These calculated values have been blurred a little, so none is exact

{"compound": "wurtzite GaN", "space_group": "P63mc", "system": "C on the N sublattice with the S-on-N substitution as its nearest neighbour", "method": "approximate HSE06", "energy lowering upon pairing, C_N(-1) + S_N(+1) → C_N–S_N(0) [eV]": 0.33}
{"compound": "HfZrO4", "space_group": "Pc", "system": "Si in place of one Hf atom beside Al at a Zr site, an ordered alloy", "method": "approximate HSE06", "remark": "the host may rearrange around Al_Zr–Si_Hf(+2); the host may rearrange around Al_Zr(+1)", "complex binding energy for total charge +2 [eV]": 0.62}
{"compound": "w-AlN", "system": "Ga on Al's site next to a vacancy of N", "method": "approximate HSE06", "equilibrium binding energy at the valence band's top [eV]": 0.42}
{"compound": "monoclinic HfO2", "system": "Ba_Hf-N_O complex", "method": "approximate HSE06", "remark": "the host may rearrange around Ba_Hf–N_O(+3); the host may rearrange around Ba_Hf(0); the host may rearrange around N_O(+3)", "fixed-charge binding energy for Ba_Hf(0) + N_O(+3) → Ba_Hf–N_O(+3) [eV]": 3.27}
{"compound": "bixbyite In2O3", "system": "Ga substituting for In in the first coordination shell of substitutional N on the O site", "method": "approximate HSE06", "remark": "the host may rearrange around Ga_In–N_O(+4)", "fixed-charge binding energy (q = +4) [eV]": 0.7}
{"compound": "4H-SiC", "system": "complex of chlorine replacing a carbon atom and a missing carbon atom", "method": "approximate HSE06", "remark": "Cl_C–v_C(0) has rearranged away from the named sites", "fixed-charge binding energy for Cl_C(0) + v_C(0) → Cl_C–v_C(0) [eV]": 3.3}
{"compound": "α-quartz SiO2", "system": "first-neighbour pair formed by substitutional C on the O site and the Al_Si substitutional defect", "method": "approximate HSE06", "remark": "Al_Si–C_O(+3) may not be converged", "pair binding energy at total charge +3 [eV]": 5.84}
{"compound": "silicon", "system": "vacant Si site beside a C atom occupying a Si site", "method": "approximate HSE06", "binding energy (positive if they attract) (between neutral defects) [eV]": 0.55}
{"compound": "InGaZnO4", "space_group": "P2/m", "system": "Al at a Zn site next to an O interstitial, an ordered alloy", "method": "approximate HSE06", "binding energy for E_F pinned at the conduction band's bottom [eV]": 1.49}